{"formula": "NiCrTe4", "sg": "P2/m", "xc": "ML-r2SCAN+rVV10", "transverse sound speed [km/s]": 1.45}
{"formula": "Li2S6Sn3Te", "sg": "P-3m1, trigonal", "xc": "ML-r2SCAN+rVV10", "transverse sound speed [km/s]": 2.32}
{"formula": "C16H28Cu4Br4N4O2S2", "sg": "P-1, triclinic", "xc": "ML-r2SCAN+rVV10", "transverse sound speed [km/s]": 1.71}
{"formula": "Mo7Ni6", "sg": "R-3m", "xc": "ML-r²SCAN", "transverse sound speed [km/s]": 3.41}
{"formula": "SrBa3Cu2O6", "sg": "Cm", "xc": "ML-r²SCAN", "transverse sound speed [km/s]": 2.68}
{"formula": "PPdY", "sg": "Pnma, orthorhombic", "xc": "ML-r²SCAN", "transverse sound speed [km/s]": 3.06}
{"formula": "Ca3GaGe2Sn3", "sg": "P-62m, hexagonal", "xc": "ML-r²SCAN", "transverse sound speed [km/s]": 1.54}
{"formula": "GaNiSb", "sg": "F-43m, cubic", "xc": "ML-r²SCAN", "transverse sound speed [km/s]": 2.29}
{"formula": "CuGe2IrLa", "sg": "I-4m2, tetragonal", "xc": "ML-r²SCAN", "transverse sound speed [km/s]": 2.11}
{"formula": "V5RuSb2", "sg": "I4/mcm", "xc": "ML-r²SCAN", "transverse sound speed [km/s]": 3.27}
{"formula": "Au8Ir3O12Ru", "sg": "R3m, rhombohedral", "xc": "ML-r²SCAN", "transverse sound speed [km/s]": 1.68}
{"formula": "Y6Th3SiNi3Ge2", "sg": "P1", "xc": "ML-r²SCAN", "transverse sound speed [km/s]": 2.18}
{"formula": "As3PSe8V9", "sg": "Pm, monoclinic", "xc": "ML-r²SCAN", "transverse sound speed [km/s]": 2.94}
{"formula": "anti-ThCr2Si2-type BiLa2O2", "xc": "ML-r²SCAN", "transverse sound speed [km/s]": 2.06}
{"formula": "In6NiAg2", "sg": "P-62m", "xc": "ML-r²SCAN", "transverse sound speed [km/s]": 1.56}
{"formula": "Hf2LaRh3", "sg": "P-3m1, trigonal", "xc": "ML-r²SCAN", "transverse sound speed [km/s]": 1.62}